Predictions of a model fitted to DFT for possibly hypothetical materials:

Within ML-r²SCAN, InAlP2(001) with a MoRh3 overlayer is found to have an interfacial energy σ of 0.08 J/m2.

CdS7Sn4SrTl2 (space group P2/m, no. 10) was studied in ML-r2SCAN+rVV10, where its hole eff. mass equals 0.272 m_0.

Within ML-HSE, AgCu4F8 (space group Pnma) is found to have an estimated band gap of 0.00 eV.

Zn migration by the interstitial mechanism in ZnAl2Te4 (space group I-4) (charge: 1, path: the easiest) was studied in ML-HSE06 on a learned potential's paths, where its activation energy for migration equals 0.76 eV.

SmRuSn (space group Pnma) was studied in ML-r²SCAN, where its ΔEf equals -0.57 eV per atom.

Within ML-r2SCAN+rVV10 with HSE06 band edges, a tin vacancy (V(Sn)) in Ag2CdSSnTe3 (space group Cm, no. 8) (in the growth regime where the defect forms most readily) (remark: further charges may be stable) is found to have a formation energy with the Fermi level at midgap of 2.12 eV.

Within ML-r²SCAN, amorphous Sb58Al42 oxide (remark: a learned potential made the glass) is found to have an estimated Eg including tail states of 2.73 eV.

AlHg2O5Rh (space group Cmc21, no. 36) was studied in ML-r²SCAN, where its static k value equals 16.7.